A fitted model's guesses for possibly hypothetical materials:

compound; space group; case; method; result
Ba2TeCl2; P-3m1; -; ML-r²SCAN; effective mass of holes 1.93 m_e
BaSrCa3F10; C2/c; -; ML-r²SCAN; effective mass of holes 8.0 m_e
Al3Sc(111) on NaTaO3(120) (orthorhombic perovskite structure); -; -; ML-r²SCAN+rVV10 with HSE06 band edges; barrier height Φ_Bn -0.12 eV
NiPt2Sn6; P-3m1; (0001) face; ML-RPBE; DFT-RPBE CH3 adsorption energy 0.95 eV
Rb3Gd6Te4H6S2; P-42m; (103) face; ML-r²SCAN; surface energy γ 0.47 J/m²
Pd2Ag3Au2; C2/m; -; ML-r²SCAN; estimated band gap 0.00 eV
YNbB4; Pmmm; -; ML-GGA-PBEsol; ΔH_f -0.77 eV atom⁻¹
V2O5; P-3m1; for T = 300 K; ML-r²SCAN; k_L (no isotope scattering) 4.7 W/m-K